Approximate values from a learned model for real and hypothetical materials.

With ML-r2SCAN+rVV10 with HSE06 band edges, we obtain for the P4_2/mnm TiO2 (100)/Pnma GeS (001) interface, coincidence cell 2 a valence offset (film less substrate) of -2.65 eV.
With ML-r²SCAN, we obtain for a (01-12)-oriented surface of K2F [P-3m1, trigonal] a work function of 2.06 eV.
With ML-r2SCAN+rVV10, we obtain for P63mc AlN(0001)B on Pnma GeSe(100) (remark: this method failed a lab check) a work of separation of 1.52 J/m².
With ML-r²SCAN, we obtain for Ti2FeCo2IrMg2 [P-4m2, tetragonal] a bulk modulus of 127 GPa.
With ML-r2SCAN+rVV10, we obtain for P6_3/mmc BN (0001) grown on P6_3cm GdInO3 (11-20) (remark: this method failed a lab check) a work of separation of 0.46 J/m².
With ML-r2SCAN+rVV10, we obtain for C12H12N4NiO4 [Fddd] a formation energy of -0.27 eV per atom.
With ML-r²SCAN, we obtain for Li2ScHfN3 [P21/c] a hole mass of 0.63 m_e.
Calculations on melt-quenched amorphous Sr33.9Si9.5Ba1.8O54.8 with ML-r2SCAN with HSE06's shift (remark: a learned potential made the glass; this method failed a lab check) yield a predicted Tauc gap of 4.50 eV.
Calculations on Ca2IrSi [R3m] with ML-r²SCAN yield a predicted band gap of 0.00 eV.
Calculations on HfRu on Ga2AsSb(110) with ML-r²SCAN yield an interface energy of 0.88 J/m².
Calculations on Sc3AsSe6 [Cm, monoclinic] with ML-r2SCAN+rVV10 yield a mean electron effective mass of 0.62 electron masses.
Calculations on the (111) surface of Mg4Ni7Ge6 [Im-3m] with ML-r²SCAN yield a surface energy of 1.32 J/m².
Calculations on P4/mmm FePd (001) grown on Fm-3m Ag (110), coincidence cell 3 with ML-r2SCAN+rVV10 (remark: this method failed a lab check) yield a work of separation of 2.83 J/m².
Calculations on the SiGe (Ge content 56.25%)/SiGe (Ge content 40.625%) heterojunction, strained to Si0.25Ge0.75 (001) with ML-HSE06 + spin-orbit coupling (remark: this method failed a lab check) yield an electron barrier from the first layer into the second of -0.16 eV.
Calculations on Mg9Ru7O24 [P-3m1, trigonal] with ML-r²SCAN yield a formation energy of -1.93 eV per atom.
With ML-r2SCAN with HSE06's shift, we obtain for melt-quenched amorphous titanium-arsenic-tellurium (4 at.% Ti, 28 at.% As and 68 at.% Te) (remark: a learned potential made the glass; this method failed a lab check) a predicted Tauc gap of 0.68 eV.
With ML-r²SCAN, we obtain for FeCo4B3 [I4/mcm] a shear modulus of 120 GPa.
With ML-r²SCAN, we obtain for (Ge,Dy)O_x-inserted amorphous SiO2/HfO2 (inserted cations: 75% Ge, 25% Dy) (remark: a learned potential made the glass; this method failed a lab check; the HfO2 is largely crystalline) a threshold shift of -0.130 V.
Calculations on the (001) surface of Fe7Zn [C2/m] with ML-r²SCAN yield a surface energy of 2.05 J/m².
With ML-r2SCAN+U, we obtain for Sr3Cu2O4I2 [I4/mmm, tetragonal] a hole mass of 0.55 m_e.
With ML-r²SCAN, we obtain for BaSn2GePt2O11 [Immm] a hole mass of 2.51 m_e.
Calculations on a film of Hf5Si3 on Si (110), with interfacial Sc with ML-r2SCAN with HSE06 band edges (remark: this method failed a lab check) yield an electron barrier of 0.31 eV.
With ML-r²SCAN, we obtain for a (001)-oriented surface of Sr3Bi9Ta7SiO36 [P1, triclinic] a surface energy of 0.92 J/m².
Calculations on amorphous titanium-cobalt-tantalum (55 at.% Ti, 30 at.% Co and 15 at.% Ta) with ML-r²SCAN (remark: a learned potential made the glass) yield a density of 7.84 g/cm³.
With ML-r2SCAN+rVV10, we obtain for HgBi3Te2 [P-3m1, trigonal] a bulk modulus of 38.8 GPa.
With ML-r²SCAN, we obtain for Si and Ga on each other's sites in YGa2Si [P4/mmm] (charge: 0) an energy to exchange two nearby atoms of 0.28 eV.
With ML-r2SCAN+rVV10, we obtain for a (0001)-oriented surface of Bi3SbAs2 [P3m1, trigonal] a work function of 4.24 eV.
Calculations on MgRuSn2 [P2_1/m, monoclinic] with ML-r²SCAN yield a shear modulus of 35.1 GPa.
Calculations on a (001)-oriented surface of InSbO4·H2O [P-1, triclinic] (from the bulk band edges) with ML-HSE06 yield an ionization potential of 8.42 eV.
With ML-r2SCAN with HSE06 band edges, we obtain for an arsenic-on-sulfur substitution in RbPt2S3 [R-3m, rhombohedral] (remark: further charges may be stable) a transition level above valence band (+1/0) of 0.55 eV.
With ML-RPBE, we obtain for the (0001) surface of Y3Mn2C6 [P63/m] an adsorption energy of S by RPBE of -2.35 eV.
With ML-r2SCAN+rVV10, we obtain for Pm-3m FeNi3 (100) grown on Cmmm Nb5B6 (010) (remark: this method failed a lab check) a work of separation of 5.07 J/m².